Within ML-r2SCAN+rVV10, a pyrite-type PdSb2 (110)/rock-salt HgPo (110) junction (remark: this method failed a lab check) is found to have a work of separation W_sep of 1.27 J/m².
Within an ML model of the study of adsorption in HSE06+D4 (starting from r2SCAN's structures), Na2ZnPtTi2O8 (101) (space group I-4, No. 82) is found to have an energy of adsorption of H2O from the D4-corrected HSE06 hybrid functional of -1.56 eV.
CsSnGeSbTe (space group P42) was studied in ML-HSE06 hybrid DFT, where its predicted band gap Eg equals 1.27 eV.
Within ML-r2SCAN+rVV10 with HSE06 band edges, ThO2 (111) covered by Au (111) is found to have an n-SBH of 3.35 eV.
ZrNiC (21-30) (space group P-62m, No. 189) was studied in an ML model of the study of adsorption in HSE06+D4 (starting from r2SCAN+rVV10's structures), where its energy of adsorption of CO from the D4-corrected HSE06 hybrid functional equals -2.55 eV.
Within an ML model of a dielectric-dependent hybrid with spin–orbit coupling, the Sr0.5Pb0.5ZrO3/BaHf0.75Sn0.25O3 heterojunction, (001) orientation, at the in-plane lattice constant of La0.5Bi0.5ScO3 (remark: this method failed a lab check) is found to have a conduction band offset Ec(BaHf0.75Sn0.25O3) − Ec(Sr0.5Pb0.5ZrO3) of 0.72 eV.
Rb2BaTa2O7 (space group I4/mmm, No. 139) was studied in ML-r2SCAN meta-GGA, where its static εr equals 39.0.
Within ML-r2SCAN meta-GGA, Ba3AgAl (space group P-62c, No. 190) is found to have a B0 of 17.4 GPa.
Within ML-r2SCAN+rVV10, a cubic KMgF3 (110)/orthorhombic RbO (001) junction (remark: this method failed a lab check) is found to have a work of separation W_sep of 0.20 J/m².
Within ML-HSEsol, K2NiC2 (space group P-3m1, No. 164) is found to have an E_f of 0.13 eV per atom.
La2Cu3Ge (space group Fmmm, No. 69) was studied in ML-r2SCAN meta-GGA, where its plasma energy equals 2.75 eV.
amorphous Si92Ga8 oxynitride with 25% N was studied in ML-r2SCAN+rVV10 (remark: a learned potential made the glass), where its energy of formation equals -2.34 eV per atom.
Within ML-r2SCAN meta-GGA, Ni3CdZn2Al12 (space group I4/mcm, No. 140) is found to have a B0 of 102 GPa.
Bi2Ti3O9 (space group P3c1, No. 158) was studied in ML-r2SCAN meta-GGA, where its predicted band gap Eg equals 2.82 eV.
Within ML-r2SCAN meta-GGA, V4Zn2N (space group Fd-3m, No. 227) is found to have a B0 of 179 GPa.
Within ML-r2SCAN meta-GGA, Y2Fe2C2H (space group Pmmm, No. 47) is found to have a Drude plasma frequency calculated with r2SCAN of 1.92 eV.